Crystal; Functional; Remark; Work of separation [J/m²]
double-layer TiCr2Te2S2; ML-r²SCAN+rVV10; this method failed a lab check; 0.354